Surrogate-model predictions

[ML-predicted HSE06] polar orthorhombic HfO2, extra, interstitial manganese atom next to an oxygen atom at an interstitial site: neutral-state association energy = 3.03 eV